Machine-learning estimates, not calculations

Formula, Theory, Remark, Work of separation [J m-2]
orthorhombic BaPd(010) on top of stannite Cu₂CdSnTe₄(001), estimated r2SCAN+rVV10, this method failed a lab check: work of separation, 1.7
Ia-3 In2O3(100) on Fm-3m SnTe(100), estimated r2SCAN+rVV10, -, 1.5
Pnna GeAsSe(001) on R-3m KPrO2(10-14), estimated r2SCAN+rVV10, -, 0.4
cubic Mo₃Ga(110) on top of pyrochlore Bi₂Ir₂O₇(100), estimated r2SCAN+rVV10, -, 3.9
Pnma Cr3C2(001) on P6/mmm YB2(11-20), estimated r2SCAN+rVV10, -, 3.6
cubic ZnAl₂O₄(110) on top of cubic SrF₂(110), estimated r2SCAN+rVV10, -, 1.1
WC-type MoP(0001) on top of cubic RbCl(100), estimated r2SCAN+rVV10, this method failed a lab check: work of separation, 0.5
rutile IrO₂(110) on top of orthorhombic Pd₂B(010), estimated r2SCAN+rVV10, -, 2.6
cubic ScPt₃(100) on top of cubic CsAu(100), estimated r2SCAN+rVV10, this method failed a lab check: work of separation, 1.6
P63/mmc RhTe(10-10) on Fm-3m YSe(100), estimated r2SCAN+rVV10, -, 1.3
Pm-3m RbCaF3(110) on R-3m RbHoO2(0001), estimated r2SCAN+rVV10, -, 0.2
I4/mcm CoSn2(110) on P63mc BeO(0001)A, estimated r2SCAN+rVV10, this method failed a lab check: work of separation, 0.9
monoclinic Cu₂SiS₃(010) on top of cubic SrS(100), estimated r2SCAN+rVV10, -, 0.5
Ag(111)/BaO(110), estimated r2SCAN+rVV10, this method failed a lab check: a work of adhesion's change between two substrates, 0.8
orthorhombic Ru₅Si₃(110) on top of cubic CdTe(110), estimated r2SCAN+rVV10, this method failed a lab check: work of separation, 1.7